These calculated values have been blurred a little, so none is exact

approximate HSE06 predicts that Mg on C's site next to Si on C's site in C (Fd-3m) has an Eb (Mg_{C}^0 + Si_{C}^0 → (Mg_{C}–Si_{C})^0, > 0 is attractive) of 1.9 eV. approximate HSE06 predicts that a vacancy on the copper sublattice adjacent to interstitial hydrogen in cuprite Cu2O (remark: the host may rearrange around v_Cu(0)) has an Eb (neutral defects, > 0 is attractive) of 2.83 eV. approximate HSE06 gives antisite gallium on the zinc sublattice adjacent to a lithium-for-zinc substitution in ZnGaInO4 (#10) (an ordered alloy) an Eb (neutral defects, > 0 is attractive) of 2.62 eV. approximate HSE06 predicts that antisite nitrogen on the boron sublattice adjacent to an oxygen-for-nitrogen substitution in hexagonal BN has an Eb (N_{B}^0 + O_{N}^+1 → (N_{B}–O_{N})^+1, > 0 is attractive) of 0.75 eV. approximate HSE06 gives a gallium-for-magnesium substitution adjacent to a titanium-for-magnesium substitution in MgO an Eb (neutral defects, > 0 is attractive) of 0.14 eV. approximate HSE06 predicts that W on In's site next to interstitial H in bixbyite In2O3 (Ia-3) has an Eb (n-type limit, EF = Ec, > 0 is attractive) of -0.25 eV. approximate HSE06 gives an iron-for-gallium substitution adjacent to a silicon-for-gallium substitution in GaN an Eb (Fe_{Ga}^0 + Si_{Ga}^+1 → (Fe_{Ga}–Si_{Ga})^+1, > 0 is attractive) of -0.17 eV. approximate HSE06 gives a germanium-for-yttrium substitution adjacent to an oxygen self-interstitial in bixbyite Y2O3 (remark: the host may rearrange around Ge_Y–O_i(+3)) an Eb (Ge_{Y}^+1 + O_{i}^+2 → (Ge_{Y}–O_{i})^+3, > 0 is attractive) of 0.36 eV.